Formula & Theory & Remark & Result \\
\hline
β-Al0.25In0.5Ga1.25O3/β-Al1.5In0.5O3 on β-AlGaO3(001) & an ML model of a dielectric-dependent hybrid+SOC & this method failed a lab check & conduction-band offset (β-Al$_{1.5}$In$_{0.5}$O$_3$ minus β-Al$_{0.25}$In$_{0.5}$Ga$_{1.25}$O$_3$) 1.05 eV \\
interface of BiAlO$_{3}$ with BiY$_{0.5}$Al$_{0.5}$O$_{3}$ on Ba$_{0.5}$Pb$_{0.5}$Zr$_{0.5}$Sn$_{0.5}$O$_{3}$(001) & an ML model of a dielectric-dependent hybrid+SOC & this method failed a lab check & conduction-band offset (BiAl$_{0.5}$Y$_{0.5}$O$_3$ minus BiAlO$_3$) 0.79 eV \\
LaAlO$_3$/KTaO$_3$ grown on Ba$_{0.5}$Pb$_{0.5}$TiO$_3$(001) & an ML model of a dielectric-dependent hybrid+SOC & this method failed a lab check & conduction-band offset (KTaO$_3$ minus LaAlO$_3$) -1.71 eV \\
NaNbO3/Ba0.5Sr0.5TiO3 on BaSn0.5Ge0.5O3(001) & an ML model of a dielectric-dependent hybrid+SOC & this method failed a lab check & conduction-band offset (Ba$_{0.5}$Sr$_{0.5}$TiO$_3$ minus NaNbO$_3$) 0.25 eV \\
Sr0.5Ca0.5Zr0.75Sn0.25O3/BaZr0.5Ti0.5O3 on SrHf0.75Ti0.25O3(001) & an ML model of a dielectric-dependent hybrid+SOC & this method failed a lab check & conduction-band offset (BaZr$_{0.5}$Ti$_{0.5}$O$_3$ minus Sr$_{0.5}$Ca$_{0.5}$Zr$_{0.75}$Sn$_{0.25}$O$_3$) -1.76 eV \\
BaTiO$_3$/CaZr$_{0.75}$Ti$_{0.25}$O$_3$ grown on KTaO$_3$(001) & an ML model of a dielectric-dependent hybrid+SOC & this method failed a lab check & conduction-band offset (CaZr$_{0.75}$Ti$_{0.25}$O$_3$ minus BaTiO$_3$) 1.16 eV \\
β-Al0.25In0.25Ga1.5O3/β-Al1.5In0.25Ga0.25O3 on β-AlGaO3(001) & an ML model of a dielectric-dependent hybrid+SOC & this method failed a lab check & conduction-band offset (β-Al$_{1.5}$In$_{0.25}$Ga$_{0.25}$O$_3$ minus β-Al$_{0.25}$In$_{0.25}$Ga$_{1.5}$O$_3$) 0.92 eV \\
SrGeO3/KNbO3 on KTa0.25Nb0.75O3(001) & an ML model of a dielectric-dependent hybrid+SOC & this method failed a lab check & conduction-band offset (KNbO$_3$ minus SrGeO$_3$) 0.64 eV \\